{"compound": "AlGaAs2(001)–Nb3Te interface", "method": "ML-r²SCAN", "interfacial energy per unit area (γ_int) [J/m²]": 0.5}
{"compound": "GaN(000-1)–Y5Si3 interface", "method": "ML-r²SCAN", "interfacial energy per unit area (γ_int) [J/m²]": 0.3}
{"compound": "Si(001)–NiGa interface, with Cl segregation", "method": "ML-r²SCAN", "interfacial energy per unit area (γ_int) [J/m²]": 0.6}
{"compound": "β-Ga2O3(100)–Mo3Si interface", "method": "ML-r²SCAN", "interfacial energy per unit area (γ_int) [J/m²]": 1.3}
{"compound": "O-terminated diamond(110)–PtSi interface", "method": "ML-r²SCAN", "interfacial energy per unit area (γ_int) [J/m²]": -1.1}
{"compound": "6H-SiC(0001)–CuAl interface", "method": "ML-r²SCAN", "interfacial energy per unit area (γ_int) [J/m²]": 2.0}
{"compound": "InAs(001)–Hf5Sn3 interface", "method": "ML-r²SCAN", "interfacial energy per unit area (γ_int) [J/m²]": -0.1}
{"compound": "4H-SiC(000-1)–Pt5Ga3 interface", "method": "ML-r²SCAN", "interfacial energy per unit area (γ_int) [J/m²]": 0.7}
{"compound": "6H-SiC(000-1)–ReSi interface", "method": "ML-r²SCAN", "interfacial energy per unit area (γ_int) [J/m²]": 1.9}
{"compound": "Ga on AlP(110)", "method": "ML-r²SCAN", "interfacial energy per unit area (γ_int) [J/m²]": 0.8}
{"compound": "AlN(0001)–Ho interface", "method": "ML-r²SCAN", "interfacial energy per unit area (γ_int) [J/m²]": 0.1}
{"compound": "InAlAs2(001)–Zr3Au interface", "method": "ML-r²SCAN", "interfacial energy per unit area (γ_int) [J/m²]": -0.4}
{"compound": "Hf5Si3 on c-BN(001)", "method": "ML-r²SCAN", "interfacial energy per unit area (γ_int) [J/m²]": 3.2}
{"compound": "InAlP2(001)–ZrW2 interface", "method": "ML-r²SCAN", "interfacial energy per unit area (γ_int) [J/m²]": -0.1}
{"compound": "4H-SiC(0001)–V3Rh interface", "method": "ML-r²SCAN", "interfacial energy per unit area (γ_int) [J/m²]": 1.7}
{"compound": "InAlP2(110)–BaSi interface", "method": "ML-r²SCAN", "interfacial energy per unit area (γ_int) [J/m²]": -0.4}
{"compound": "Ga2AsSb(110)–NbAl3 interface", "method": "ML-r²SCAN", "interfacial energy per unit area (γ_int) [J/m²]": 1.3}
{"compound": "CdS(0001)–Zr5Ge3 interface", "method": "ML-r²SCAN", "interfacial energy per unit area (γ_int) [J/m²]": -0.8}
{"compound": "CaSi on ZnO(000-1)", "method": "ML-r²SCAN", "interfacial energy per unit area (γ_int) [J/m²]": -3.7}
{"compound": "TaPt3 on diamond(110)", "method": "ML-r²SCAN", "interfacial energy per unit area (γ_int) [J/m²]": 4.6}
{"compound": "6H-SiC(0001)–Ti3SiC2 interface", "method": "ML-r²SCAN", "interfacial energy per unit area (γ_int) [J/m²]": 0.4}
{"compound": "β-Ga2O3(-201)–IrSn interface", "method": "ML-r²SCAN", "interfacial energy per unit area (γ_int) [J/m²]": 1.2}
{"compound": "β-Ga2O3(010)–ZrVSi interface", "method": "ML-r²SCAN", "interfacial energy per unit area (γ_int) [J/m²]": -0.5}
{"compound": "ZnSe(110)–Zr3Cu4Si2 interface", "method": "ML-r²SCAN", "interfacial energy per unit area (γ_int) [J/m²]": 0.3}